- NaCa3SbO6 [R-3c]: ML-r2SCAN (remark: without LO-TO splitting) highest optical phonon frequency at Γ 680 cm-1
- Tl₂HfSi₃O₉ [P6₃/m, no. 176]: ML-r2SCAN (remark: without LO-TO splitting) highest optical phonon frequency at Γ 1133 cm-1
- iron hafnium fluoride (FeHfF₆) [P-1, no. 2]: ML-r2SCAN+U (remark: without LO-TO splitting) highest optical phonon frequency at Γ 647 cm-1
- Pb₃(AsO₄)₂ [P2₁/c, no. 14]: ML-r2SCAN (remark: without LO-TO splitting) highest optical phonon frequency at Γ 836 cm-1
- MgGa₂TeO₆ [C2/c, no. 15]: ML-r2SCAN (remark: without LO-TO splitting) highest optical phonon frequency at Γ 776 cm-1
- Cs₂Zr(NO₃)₆ [P2₁/c, no. 14]: ML-r2SCAN (remark: without LO-TO splitting) highest optical phonon frequency at Γ 1566 cm-1
- ordered Cd₂.₅Hg₄.₅Ga₂Se₇S₃ [P-43m, no. 215]: ML-r2SCAN (remark: without LO-TO splitting) highest optical phonon frequency at Γ 309 cm-1
- potassium thallium fluoride (KTlF₄) [Pnma, no. 62]: ML-r2SCAN (remark: without LO-TO splitting) highest optical phonon frequency at Γ 476 cm-1
- strontium gallium aluminum telluride (SrGaAlTe₄) [P4/nbm, no. 125]: ML-r2SCAN+rVV10 (remark: without LO-TO splitting) highest optical phonon frequency at Γ 336 cm-1
- scandium iridium vanadium oxide (Sc₁₇Ir₆VO₃₆) [P1, no. 1]: ML-r2SCAN (remark: without LO-TO splitting) highest optical phonon frequency at Γ 690 cm-1
- C₁₂H₁₂Br₂CdN₂Si₂ [P-1, no. 2]: ML-r2SCAN+rVV10 (remark: without LO-TO splitting) highest optical phonon frequency at Γ 3159 cm-1
- GeS₂ [Ibam, no. 72]: ML-r2SCAN+rVV10 (remark: without LO-TO splitting) highest optical phonon frequency at Γ 454 cm-1